Estimates for ideal, clean interfaces

formula  theory  remark  work per unit area to separate the interface into two free surfaces [J/m²]
hexagonal YGa2(0001) with a body-centered cubic Na(110) overlayer  surrogate r2SCAN+rVV10  -  1.36
Pm-3m Ba3SnO(110) on P63/mcm Zr5Si3(10-10)  surrogate r2SCAN+rVV10  -  2.11
rhombohedral LaAlO3(10-14) with a monoclinic NbSb2(20-1) overlayer  surrogate r2SCAN+rVV10  this method failed a lab check: work of separation  0.63
hexagonal TaSi2(10-10) with a cubic ScPt3(110) overlayer  surrogate r2SCAN+rVV10  -  5.05